| Formula | Space group | Case | Functional | Result |
|---|---|---|---|---|
| FeF2 | Pbcn | at 300 K | ML-r2SCAN+U | isotopically pure lattice thermal conductivity 6.1 W/(m K) |
| tetragonal Cs2InGaSe4 | I-42m | - | ML-r2SCAN+rVV10 | r2SCAN-BTE orientationally averaged lattice thermal conductivity at 300 K in the isotopically pure limit 1.50 W/(m K) |
| cubic BaSrMgWO6 | F-43m | at 300 K | ML-r2SCAN meta-GGA | isotopically pure lattice thermal conductivity 3.02 W/(m K) |
| cubic IrPSe | P213 | at 300 K | ML-r2SCAN meta-GGA | isotopically pure lattice thermal conductivity 41 W/(m K) |
| tetragonal NaBa2CuO4 | P4/mmm | at 300 K | ML-r2SCAN meta-GGA | isotopically pure lattice thermal conductivity 4.2 W/(m K) |
| Sr3CaGe2P4 | Cm | - | ML-r2SCAN+rVV10 | r2SCAN-BTE orientationally averaged lattice thermal conductivity at 300 K in the isotopically pure limit 2.45 W/(m K) |
| tetragonal Tl2TeI2Br4 | I4/m | - | ML-r2SCAN+rVV10 | r2SCAN-BTE orientationally averaged lattice thermal conductivity at 300 K in the isotopically pure limit 0.320 W/(m K) |
| rhombohedral TlLaSe2 | R-3m | temperature: 300 | ML-r2SCAN meta-GGA | r2SCAN-BTE orientationally averaged lattice thermal conductivity at 300 K in the isotopically pure limit 1.19 W/(m K) |
| AgGaCr4Se8 | Cmc21 | at 300 K | ML-r2SCAN meta-GGA | isotopically pure lattice thermal conductivity 3.21 W/(m K) |
| trigonal Mg4CdSe5 | P3m1 | - | ML-r2SCAN meta-GGA | r2SCAN-BTE orientationally averaged lattice thermal conductivity at 300 K in the isotopically pure limit 9.1 W/(m K) |
| rhombohedral MnZn2WO6 | R3 | at 300 K | ML-r2SCAN meta-GGA | isotopically pure lattice thermal conductivity 2.62 W/(m K) |
| orthorhombic Ca3Y2Sb4 | P212121 | at 300 K | ML-r2SCAN meta-GGA | isotopically pure lattice thermal conductivity 1.46 W/(m K) |